Estimated by a model fitted to DFT

P-6m2 ZrTe(10-11) on R-3m B6P(10-11)
functional: estimated r2SCAN+rVV10
remark: this method failed a lab check: work of separation
work of separation: 3.1 J/m²

ZrAl3 (001) (I4/mmm) grown on WSi2 (001) (I4/mmm)
functional: estimated r2SCAN+rVV10
work of separation: 3.06 J/m²

Au(001) on TiN(110) (rock salt structure)
functional: estimated r2SCAN+rVV10
remark: this method has passed no lab check, and failed one on pairs that react
work of separation: 2.32 J/m²

PrB6 (111) (Pm-3m) grown on CaTi2O4 (001) (Cmcm)
functional: estimated r2SCAN+rVV10
work of separation: 1.62 J/m²

Im-3m Nb(110) on I4/mcm Cr5B3(101)
functional: estimated r2SCAN+rVV10
work of separation: 5.47 J/m²

Fm-3m Pt(111) on R-3 Ba2BiSbO6(10-11)
functional: estimated r2SCAN+rVV10
remark: this method failed a lab check: work of separation
work of separation: 0.96 J/m²

Ir (111) (Fm-3m) grown on ZnSnF6 (01-12) (R-3)
functional: estimated r2SCAN+rVV10
remark: this method failed a lab check: work of separation
work of separation: 0.53 J/m²

Co2FeSi (111) (Fm-3m) grown on NiAl (110) (Pm-3m)
functional: estimated r2SCAN+rVV10
work of separation: 3.83 J/m²

SrS (100) (Fm-3m) grown on CaNb2O4 (100) (Pbcm)
functional: estimated r2SCAN+rVV10
work of separation: 0.7 J/m²

Fm-3m Th(100) on R-3m KErS2(10-14)
functional: estimated r2SCAN+rVV10
remark: this method failed a lab check: work of separation
work of separation: 1.16 J/m²

Nb3Au (110) (Pm-3n) grown on Sr3SiO (100) (Pnma)
functional: estimated r2SCAN+rVV10
remark: this method failed a lab check: work of separation
work of separation: 2.29 J/m²

In4Te3 (010) (Pnnm) grown on CdTe (110) (F-43m)
functional: estimated r2SCAN+rVV10
work of separation: 0.29 J/m²